Machine-learning estimates for real and hypothetical materials (not calculations):

crystal  symmetry  system  theory  remark  result
β-(InₓGa₁₋ₓ)₂O₃ (x = 0.25)/β-(AlₓGa₁₋ₓ)₂O₃ (x = 0.25) heterostructure on β-Al₀.₇₅In₀.₅Ga₀.₇₅O₃(2̄01)  -  -  an ML model of a dielectric-dependent hybrid with spin–orbit coupling  this method failed a lab check  electron barrier from the first layer into the second 0.4 eV
Pd(111) bonded to GaPO₄(011̄2)  -  -  ML-r2SCAN+rVV10 with HSE06 band edges  -  electron barrier 2.9 eV
Ga₆Ni₂O₂₄RuTe₃  Cmmm  T = 300 K  ML-r2SCAN+U  -  isotopically pure lattice thermal conductivity 16 W/(m K)
CaMg3InSn  R-3m  -  ML-DFT-r2SCAN  -  energy of formation -0.3 eV/atom
B₄Ca₂OSe₇  C222₁  Cl on the O site (ClO)  ML-DFT-HSE06  further charges may be stable  transition level above valence band (+1/0) 1.9 eV
Hf contact to O-terminated diamond(110)  -  -  ML-r2SCAN with HSE06 band edges  this method failed a lab check  electron barrier 3.1 eV
amorphous In20Cu17Te63  -  -  ML-r2SCAN+rVV10  a learned potential made the glass  formation energy -0.2 eV/atom
BrCuHgS  Pmma  (111) slab  ML-DFT-r2SCAN  -  ionization energy 5.3 eV